# Predictions of a model fitted to DFT for possibly hypothetical materials (not first-principles results)

When amorphous iron-copper-silicon-boron (56 at.% Fe, 19 at.% Cu, 19 at.% Si and 6 at.% B) is calculated with ML-r²SCAN (remark: a learned potential made the glass), the formation energy per atom (E_form) is 0.00 eV per atom. When Ba2Mg2VBiO12 (C2/c) is calculated with ML-r2SCAN+U, the average electron effective mass is 2.32 mₑ. We ran an ML model of the study of adsorption in HSE06 (starting from r2SCAN's structures) on a (221)-oriented CaThRh4 surface (F-43m) and found that its NH3 adsorption energy (HSE06) is -1.04 eV. We ran ML-r²SCAN on Ca2GaBiB2Te2O14 (P-1) and found that its heat of formation is -2.08 eV per atom. We ran ML-HSE06+SOC on the InP–In0.4375Al0.4375Ga0.125As0.8125Sb0.1875 heterointerface on AlAs0.5Sb0.5(001) (remark: this method failed a lab check) and found that its ΔEv (first layer relative to the second layer) is -0.43 eV. We ran ML-r²SCAN on ordered Ba0.25Sr0.625Ca0.125 (Pbam) and found that its electron-phonon resistivity at 300 K is 52 μΩ·cm. We ran ML-r2SCAN+rVV10 on BiSbSe4 (P1) and found that its shear elastic modulus is 12.1 GPa. When Os on Zn's site in Zn3GaAlSe6 (R3) (in the growth that favours it most) is calculated with ML-r2SCAN with HSE06 band edges (remark: further charges may be stable), the formation energy (EF = Eg/2) is 2.27 eV. When a V(Sr)^× center in SrS6 (Pbca) (Sr-rich) is calculated with ML-r2SCAN+rVV10, the formation enthalpy is 6.68 eV. We ran ML-r²SCAN on a-SiO2 with a BeZr metal gate (remark: a learned potential made the glass; this method failed a lab check) and found that its gate electrode EWF is 3.63 eV. When Ca2CrAlO5 (P2_1/m) is calculated with ML-r2SCAN+U, the bulk modulus B is 152 GPa. When C5H10N2O (Cc) (absolute temperature 300 K) is calculated with ML-r²SCAN, the kL (no isotope scattering) is 1.67 W/m·K. When Sn3VZn2 (C2/m) is calculated with ML-r²SCAN, the bulk modulus B is 67 GPa. We ran ML-r²SCAN on the (103) surface of PrV2Ga4 (I4/mmm) and found that its work function is 3.68 eV. When Tm6Tc2PbO18 (P2/c) is calculated with ML-r2SCAN, without spin-orbit coupling, over all directions, the average electron effective mass is 3.1 mₑ. We ran ML-r2SCAN+rVV10 with HSE06 band edges on orthorhombic PdSi(011) on an orthorhombic Bi2MoO6(100) substrate (remark: this method failed a lab check) and found that its electron injection barrier is 0.10 eV.